Learned estimates of DFT results for possibly hypothetical materials (not simulated directly).

Within ML-r²SCAN+rVV10, Hf3TlAg6Br18Cl [P-31m] is found to have an effective mass of holes of 2.39 m_0. KSb(SO4)2 [P21/c] was studied in ML-HSE, where its estimated electronic band gap equals 5.92 eV.